{"formula": "KGdCu5O8", "sg": "P-1", "xc": "ML-DFT-r2SCAN", "mean electron effective mass [electron masses]": 1.6}
{"formula": "Cu2CdSnTe3Se", "sg": "Cm", "xc": "ML-r2SCAN+rVV10", "hole mass [m_e]": 0.5}